Properties predicted by machine learning for possibly hypothetical materials

crystal	symmetry	system	functional	remark	result
Sc2TeSe	R3m	-	ML-DFT-r2SCAN	-	predicted E_gap 0.00 eV
cubic K2CuCrF6	Fm-3m	-	ML-DFT-HSE06	-	predicted E_gap 2.62 eV
Ga2PN	P-4m2	O on P's site	ML-DD-RSH-CAM	further charges may be stable	(0/+1) charge transition level above the VBM 1.45 eV
orthorhombic Ba2Cu2TeSF2	Pna21	-	ML-r2SCAN+rVV10	without LO-TO splitting	ω_max(Γ) 309 cm^-1
TlPb2SbSe4	Cmmm	-	ML-DFT-r2SCAN	-	static dielectric constant 185
monoclinic BaHfMoN4	P21/m	-	ML-DFT-r2SCAN	-	effective mass of a hole (m*h) 1.69 m_0
cobalt arsenide/gallium phosphide (001) Schottky junction	-	-	ML-r2SCAN with HSE06 band edges	this method failed a lab check	electron barrier height 1.25 eV
glassy SiNH (atomic ratio Si:N:H = 69:10:21, ρ = 2.796 g/cm³)	-	-	ML-r2SCAN+rVV10	a learned potential made the glass	ΔEf 0.11 eV per atom
P4/ncc tristrontium silicate (100) on Fm-3m strontium selenide (100)	-	-	ML-r2SCAN+rVV10	this method failed a lab check	interface separation energy 0.73 J m⁻²
I-42m Cu2HgGeS4(001)/P42/nmc zirconia(100) interface	-	-	ML-r2SCAN+rVV10 with HSE06 band edges	-	VBO (Cu2HgGeS4 − ZrO2) 2.37 eV
orthorhombic Ra2ZnSb2	Ibam	pair of Ra_Zn and Zn_Ra antisite defects, charge: 0	ML-r2SCAN+rVV10	-	E_f (close antisite pair) 3.43 eV
monoclinic Sc6RhIn3	P21/m	(100)-oriented surface	ML-DFT-r2SCAN	-	work function 3.39 eV
hexagonal Ti5SnSb3	P63/mcm	pair of Sn_Sb and Sb_Sn antisite defects, charge: 0	ML-DFT-r2SCAN	-	E_f (close antisite pair) 0.63 eV
In0.5625Al0.4375As0.4375P0.5625/AlAs0.5625Sb0.4375 on GaAs(001)	-	-	ML-HSE06 with spin–orbit coupling	this method failed a lab check	VBO (In0.5625Al0.4375As0.4375P0.5625 − AlAs0.5625Sb0.4375) -0.57 eV
triclinic RbS3	P-1	-	ML-r2SCAN+rVV10	-	formation energy per atom -0.62 eV per atom
tetragonal strontium imide (SrNH)	I4mm	-	ML-DFT-r2SCAN	-	me* 0.48 m_0
InBiCl6	C2	-	ML-r2SCAN+U+rVV10	-	predicted E_gap 3.89 eV
orthorhombic NbIr9C2	Pmm2	(121)-oriented surface	ML-DFT-r2SCAN	-	work function 5.33 eV
trigonal Sn4B2S6O25	P-3	-	ML-r2SCAN+U and HSE06	-	static dielectric constant 16.5
glassy In0.45Si0.41P0.14O1.85	-	-	ML-r2SCAN+rVV10	a learned potential made the glass	mass density 4.26 g/cm^3
HgMgTe (50% Hg)/CdMgTe (25% Cd) heterojunction, coherently strained to (001)-oriented CdTe	-	-	ML-HSE06 with spin–orbit coupling	this method failed a lab check	CBO (Cd0.25Mg0.75Te − Hg0.5Mg0.5Te) 0.88 eV
tetragonal LuCo2Zn4	I4/mmm	-	ML-DFT-r2SCAN	-	intraband plasma frequency 3.49 eV
KTa0.75Nb0.25O3/LaAl0.5In0.5O3 heterojunction, coherently strained to (001)-oriented Ba0.5Pb0.5HfO3	-	-	an ML model of a dielectric-dependent hybrid with spin–orbit coupling	this method failed a lab check	CBO (LaAl0.5In0.5O3 − KTa0.75Nb0.25O3) 2.41 eV
orthorhombic YAg3Ga	Pmmn	(110)-oriented surface	ML-RPBE	-	RPBE ΔE_ads(*N) -0.46 eV
hexagonal silicon mononitride (SiN)	P63/mmc	-	ML-DFT-HSE06	-	predicted E_gap 2.48 eV
monoclinic MnCrTeS4	Cm	-	ML-DFT-r2SCAN	-	incompressibility 32.2 GPa
triclinic Sr3OS2	P-1	-	ML-r2SCAN+rVV10	-	rigidity modulus 28.8 GPa
P63/mmc Ta3AlC2(0001)/I41/a strontium molybdate (001) interface	-	-	ML-r2SCAN+rVV10 with HSE06 band edges	this method failed a lab check	electron barrier height 0.60 eV
glassy La0.71Al0.17Ti0.06Nb0.06O1.59	-	-	ML-r2SCAN+rVV10	a learned potential made the glass	modulus of elasticity 86 GPa
monoclinic CrSn5IrW2O15	P2	-	ML-DFT-HSE06	-	static dielectric constant 26.6
CaSiN2	R-3m	-	ML-DFT-r2SCAN	-	orientation-averaged linear expansion coefficient α(300 K) 9.6 ppm/K
amorphous Hf88Si12 oxynitride with 25% N	-	-	ML-DFT-r2SCAN	a learned potential made the glass	dielectric constant κ (static) 19.8